# Output of a DFT surrogate for possibly hypothetical materials (not calculations)

ML-r2SCAN+rVV10 shifted to the HSE06 gap predicts that KScH2F8 (P-1) has a real part of the complex refractive index at 589 nm of 1.40.
ML-r2SCAN shifted to the HSE06 gap predicts that CuHgAlSe3 (Cm) has a real part of the complex refractive index at 589 nm of 2.99.
ML-r2SCAN+rVV10 shifted to the HSE06 gap predicts that Cs2SrTi2S7 (I4/mmm) has a real part of the complex refractive index at 589 nm of 3.19.
ML-r2SCAN shifted to the HSE06 gap gives SrSnP2 (C2/c) a real part of the complex refractive index at 589 nm of 3.60.
ML-r2SCAN shifted to the HSE06 gap gives Na2HfO3 (Pnma) a real part of the complex refractive index at 589 nm of 1.79.
ML-r2SCAN shifted to the HSE06 gap predicts that PmCuSe2 (P2_1/c) has a real part of the complex refractive index at 589 nm of 3.53.
ML-r2SCAN shifted to the HSE06 gap predicts that BaGa2Te4 (I-42m) has a real part of the complex refractive index at 589 nm of 3.38.
ML-r2SCAN shifted to the HSE06 gap gives C21H40N8O11 (P1) a real part of the complex refractive index at 589 nm of 1.61.
ML-r2SCAN shifted to the HSE06 gap predicts that Ag3TlP7 (P2_1/m) has a real part of the complex refractive index at 589 nm of 4.36.
ML-r2SCAN shifted to the HSE06 gap gives BaCeAg2F8 (Pmmm) a real part of the complex refractive index at 589 nm of 1.91.
ML-r2SCAN shifted to the HSE06 gap predicts that Tl10AgOsSe6S6 (P2_1) has a real part of the complex refractive index at 589 nm of 3.19.
ML-r2SCAN shifted to the HSE06 gap predicts that FrCs3Ag2F6 (Cmcm) has a real part of the complex refractive index at 589 nm of 1.63.